compound; space group; case; theory; remark; result
trigonal PtSe2(0001)/cubic ScAs(100) junction; -; -; ML-r2SCAN+rVV10; this method failed a lab check; work of separation 0.51 J/m²
TeO2; R-3m; interstitial O, in the growth that favours it most; ML-r2SCAN+rVV10 with HSE06 band edges; further charges may be stable; formation energy with Fermi level in mid gap 1.11 eV
Pt3Sn(111)/PbI2 monolayer; -; -; ML-r2SCAN+rVV10; -; unrelaxed work of separation 0.34 J/m²
amorphous Sn39Ni27In21Nb13 oxide; -; -; ML-r²SCAN; a learned potential made the glass; static dielectric constant 15.9
MgHgNi2Se4(001) surface; I-42m, #121; from the bulk band edges; ML-HSE; -; ionization potential 6.30 eV
YNiGe(103) surface; Imma, #74; -; ML-r²SCAN; -; work function 3.51 eV
CaPtGa2; Cmcm, #63; -; ML-r²SCAN; -; predicted band gap 0.00 eV
Sn3O2I2; Pnma, #62; -; ML-r²SCAN; -; electronic permittivity 6.41
β-Ga1.5Al0.5O3/β-In0.25Al0.75GaO3 heterojunction, (−201) orientation, at the in-plane lattice constant of β-Sc1.5Ga0.5O3; -; -; an ML model of a dielectric-dependent hybrid + spin-orbit coupling; this method failed a lab check; hole barrier from the first layer into the second -0.08 eV
Sn2SeI2; Pm; -; ML-optB86b-vdW; -; energy of formation -0.42 eV per atom
Ba2Pd3AgSb4(110) surface; P-4m2, #115; -; ML-r²SCAN; -; work function 3.79 eV
ScAsO3(001) surface; Pnma, #62; from the bulk band edges; ML-HSE; -; ionization potential 6.23 eV
Pr2Ir3Al(10-13) surface; P6_3/mmc, #194; -; ML-r²SCAN; -; surface energy 1.60 J/m²
Ca2Ta(PO4)3; Fddd, #70; neutral P vacancy, P-rich growth conditions; ML-r²SCAN; -; defect formation energy 12.34 eV
TiAuTl; F-43m, #216; -; ML-HSE; -; predicted band gap 0.70 eV
Ca4Pa2As3N3; Cmme; N vacancy; ML-HSE; further charges may be stable; transition level above valence band (+1/0) 1.13 eV